Calculated results with some random noise added

HfO2 (Pca21), vacancy of Hf next to a vacancy of O by approximate hybrid DFT (HSE06) (remark: the host may rearrange around v_Hf–v_O(+1); the host may rearrange around v_Hf–v_O(0)) → charge-state transition level (1+/0) referenced to the VBM 1.65 eV